According to ML-r2SCAN, Ta₇Sc₅ [Immm, #71] has an absorption cross section per particle volume (C_abs/V) for a small sphere immersed in water, 400 to 700 nm of 16.2 μm²/μm³.

At the ML-r2SCAN level, La₂NiAl₈ [P4/mmm, #123] shows an absorption cross section per particle volume (C_abs/V) for a small sphere immersed in water, 400 to 700 nm of 11.9 μm²/μm³.

At the ML-r2SCAN level, Hf₃Sn [Cmcm, #63] shows an absorption cross section per particle volume (C_abs/V) for a small sphere immersed in water, 400 to 700 nm of 14.3 μm²/μm³.

According to ML-r2SCAN, La₂IrRh₈ [P4/mmm, #123] has an absorption cross section per particle volume (C_abs/V) for a small sphere immersed in water, 400 to 700 nm of 13.4 μm²/μm³.

According to ML-r2SCAN, Sc₄SiN₂S [P6̄m2, #187] has an absorption cross section per particle volume (C_abs/V) for a small sphere immersed in water, 400 to 700 nm of 21.3 μm²/μm³.

According to ML-r2SCAN, CoPtCu [Imm2, #44] has an absorption cross section per particle volume (C_abs/V) for a small sphere immersed in water, 400 to 700 nm of 14.3 μm²/μm³.

At the ML-r2SCAN level, MgCaSn₆ [P6̄m2, #187] shows an absorption cross section per particle volume (C_abs/V) for a small sphere immersed in water, 400 to 700 nm of 7.69 μm²/μm³.

According to ML-r2SCAN, Ca2Ba2Ru [P4/mmm] has an absorption cross section per particle volume (C_abs/V) for a small sphere immersed in water, 400 to 700 nm of 33.0 μm²/μm³.

According to ML-r2SCAN, Ti₂Ni₉Cu [P4/mmm, #123] has an absorption cross section per particle volume (C_abs/V) for a small sphere immersed in water, 400 to 700 nm of 9.7 μm²/μm³.

According to ML-r2SCAN, Cu₄Ta [Imma, #74] has an absorption cross section per particle volume (C_abs/V) for a small sphere immersed in water, 400 to 700 nm of 14.7 μm²/μm³.

At the ML-r2SCAN level, Co₁₅Sn₁₅Ru₃Pt₂Rh₁₀ [P4̄m2, #115] shows an absorption cross section per particle volume (C_abs/V) for a small sphere immersed in water, 400 to 700 nm of 15.6 μm²/μm³.

At the ML-r2SCAN level, Sr₃Mn₃Cu₄Si₄W₁₃ [Pmm2, #25] shows an absorption cross section per particle volume (C_abs/V) for a small sphere immersed in water, 400 to 700 nm of 11.7 μm²/μm³.